Formula	Symmetry	Functional	Shear modulus [GPa]
GaCoLa₂Ni	P4/mmm, #123	ML-r2SCAN	27.1